Surrogate-model predictions

surrogate r2SCAN+rVV10 run on Imma BaAg2(011) on Pm-3m LaMg(110) finished: work per unit area to separate the interface into two free surfaces = 1.3 J m⁻²
surrogate r2SCAN+rVV10 run on Pnnm CrB4(100) on P63/mmc LaSeF(10-12) (remark: this method failed a lab check: work of separation) finished: work per unit area to separate the interface into two free surfaces = 2.5 J m⁻²